Estimated by a model fitted to DFT

Q: What does estimated r2SCAN+rVV10 give for a bismuth (0001)/Pt-terminated delafossite-structured PtCoO<sub>2</sub> (0001) stack (remark: this method has passed no lab check, and failed one on pairs that react)?
A: The work of interfacial separation per unit area is 2.8 J m⁻².

Q: What does estimated r2SCAN+rVV10 give for a film of Ta<sub>6</sub>S (001) on BaCu<sub>4</sub>S<sub>3</sub> (010) (remark: this method failed a lab check: work of separation)?
A: The interface separation energy is 2.2 J m⁻².